Estimated by a model fitted to DFT

crystal & method & remark & work of separation [J/m²] \\
\hline
CuAu$_{3}$(110)/YNiBi(110) interface & ML-predicted r2SCAN+rVV10 & this method failed a lab check: work of separation & 2.25 \\
CuPd(110) on Mo2C(101) (ζ-Fe2N structure) & ML-predicted r2SCAN+rVV10 & this method has passed no lab check, and failed one on pairs that react & 3.54 \\
AlB$_{2}$(10$\bar{1}$1)/SrMg(110) interface & ML-predicted r2SCAN+rVV10 & - & 1.75 \\
Cmcm SrSn(010) on Fd-3m Ge(111) & ML-predicted r2SCAN+rVV10 & this method failed a lab check: work of separation & 1.35 \\
Al(110)/rhombohedral LaAlO$_{3}$(11$\bar{2}$0) interface & ML-predicted r2SCAN+rVV10 & this method failed a lab check: work of separation & 1.24 \\
AlB$_{2}$(0001)/HfB$_{12}$(111) interface & ML-predicted r2SCAN+rVV10 & - & 4.87 \\
Ta$_{5}$Si$_{3}$(110)/In(110) interface & ML-predicted r2SCAN+rVV10 & - & 2.69 \\
I4/mcm Cr5B3(101) on Im-3m W(110) & ML-predicted r2SCAN+rVV10 & - & 5.82 \\
P-3m1 Nd2O3(0001) on Cmc21 Al4CO4(110) & ML-predicted r2SCAN+rVV10 & - & 1.51 \\
P4/nmm AgLaOS(001) on Pm-3m RbCaF3(100) & ML-predicted r2SCAN+rVV10 & - & 0.65 \\
Nb$_{2}$O$_{5}$(100)/Mg$_{2}$PN$_{3}$(100) interface & ML-predicted r2SCAN+rVV10 & - & 2.2 \\
ZrSi$_{2}$(010)/GeSe(100) interface & ML-predicted r2SCAN+rVV10 & this method failed a lab check: work of separation & 1.94 \\